# Approximate values from a learned model for possibly hypothetical materials

ML-r²SCAN+rVV10 run on amorphous Al51Ti34Hf15 oxide (remark: a learned potential made the glass) finished: per-atom formation energy = -3.34 eV per atom
ML-DFT-r2SCAN run on cubic Nb3Pd3Se [Fd-3m] (remark: without LO-TO splitting) finished: highest-frequency Γ mode without LO–TO splitting = 256 cm⁻¹
ML-DFT-r2SCAN run on Nb3Ga contact to CdS(10-10) finished: interface energy per unit area = 0.11 J/m²
ML-DFT-r2SCAN run on amorphous Si82Ta18 oxynitride with 19% N (remark: a learned potential made the glass) finished: ΔE_form = -2.47 eV per atom
ML-DFT-HSE06 run on SrLaTiAlO6 [P-1] finished: shear modulus G = 112 GPa
ML-r²SCAN+rVV10 run on V2B3(010)/Ag2SO4(001) interface (remark: this method failed a lab check) finished: work per unit area to separate the interface into two free surfaces = 2.39 J/m²
ML-r²SCAN+rVV10 run on monolayer PdS2 in contact with Ta(110) finished: unrelaxed interfacial cleavage energy = 6.44 J/m²
ML-r²SCAN with HSE06 band edges run on monoclinic Ca5ZnO6 [C2/m], Li at the Ca position, at the allowed chemical potentials that minimize its formation energy (remark: further charges may be stable) finished: formation energy ΔEf with the Fermi level at the center of the bandgap = -0.52 eV
ML-DFT-r2SCAN run on amorphous Ni60Ti15Nb20Zr5 (remark: a learned potential made the glass) finished: ρ = 8.10 g cm⁻³
ML-DFT-r2SCAN run on cubic LaScZnLi [F-43m] finished: shear modulus G = 22.5 GPa
ML-r²SCAN with HSE06 band edges run on monoclinic Pb5SnO6 [C2/m], Pb-on-Sn antisite defect, at the allowed chemical potentials that minimize its formation energy (remark: further charges may be stable) finished: formation energy ΔEf with the Fermi level at the center of the bandgap = 0.18 eV
ML-DFT-HSE06 run on triclinic Sr3HoMgNb5O15 [P1] finished: ion-clamped dielectric constant = 6.61
ML-DFT-r2SCAN run on Ba35ZnO36 [Cm] finished: bulk elastic modulus = 68 GPa
ML-r²SCAN+rVV10 run on monoclinic AuCuGa2Te2S2 [C2] finished: direction-averaged phonon thermal conductivity of the isotopically pure crystal at 300 K from the Boltzmann transport equation with r2SCAN = 0.68 W/(m K)
ML-r²SCAN+rVV10 run on amorphous Si60Ta40 oxynitride with 14% N (remark: a learned potential made the glass) finished: Young's modulus E = 86 GPa
ML-HSE06 with spin–orbit coupling run on In0.1875Al0.0625Ga0.75As/Hg0.3125Zn0.6875S0.5Se0.5 heterojunction on ZnTe(001) (remark: this method failed a lab check) finished: VBO (first layer relative to the second layer) = 0.68 eV
ML-r²SCAN+rVV10 run on orthorhombic Sr4SnBiO(130) surface [Cmcm] finished: E_vac − EF = 2.84 eV
ML-DFT-r2SCAN run on orthorhombic PCuPdSe3 [P2_12_12_1], neutral Se vacancy, selenium-rich environment finished: formation enthalpy = 1.62 eV
ML-r²SCAN+rVV10 run on NbAs2(001)/Ba2OTe(001) interface (remark: this method failed a lab check) finished: work per unit area to separate the interface into two free surfaces = 0.82 J/m²
ML-DFT-r2SCAN run on a-Fe57Zr6B37 (remark: a learned potential made the glass) finished: per-atom formation energy = -0.08 eV per atom
ML-DFT-r2SCAN run on tetragonal Au2VSb [I4/mmm] finished: bulk elastic modulus = 112 GPa
ML-r²SCAN with HSE06 band edges run on YCu2 contact to Si(111) (remark: this method failed a lab check) finished: electron barrier height = 0.30 eV
ML-DFT-r2SCAN run on monoclinic Sr3CdBi4Cl4O8 [Pm] finished: estimated Eg = 2.78 eV
ML-DFT-r2SCAN run on tetragonal Ca2NiFeN [P4/mmm] finished: bare plasma frequency ωpl = 2.68 eV
ML-DFT-r2SCAN run on tetragonal MgMn6Sn6 [P4_2nm], Mg–Sn exchange defect, charge: 0 finished: ΔE for site exchange of a nearby atom pair = 0.45 eV
ML-DFT-r2SCAN run on a-Ti49Ta28Sn10B13 (remark: a learned potential made the glass) finished: ρ = 8.59 g cm⁻³
ML-r²SCAN+U run on monoclinic K2Ni(TeO4)2·6H2O [P2_1/c] finished: hole effective mass mh* = 13.0 m_e
ML-DFT-r2SCAN run on orthorhombic K4(S2)(CO3) [Amm2] finished: estimated Eg = 2.55 eV
ML-DFT-HSE06 run on Mn4VAg4O12 [P-1] finished: ion-clamped dielectric constant = 6.70
ML-HSE06 with spin–orbit coupling run on HgxMg1−xSe (x = 0.3125)/InAs1−xPx (x = 0.5) heterojunction on InAs(001) (remark: this method failed a lab check) finished: CBO (second layer relative to the first layer) = -0.32 eV
ML-DFT-r2SCAN run on MgNb3O6 [P6322], (0001) surface finished: E_vac − EF = 3.02 eV
ML-DFT-r2SCAN run on cubic Fe2MnSi [F-43m], neutral Si vacancy, silicon-rich environment finished: formation enthalpy = 2.42 eV